# Predictions of a model fitted to DFT for possibly hypothetical materials (not simulated directly)

ML-r2SCAN+U predicts that the (11̄0) face of Ni₈RbO₁₆ [P1] has a surface energy of 0.74 J/m².

ML-DFT-r2SCAN predicts that the (112) surface of Cs2Li2ThO4 [Cmce] has a surface energy of 0.42 J/m².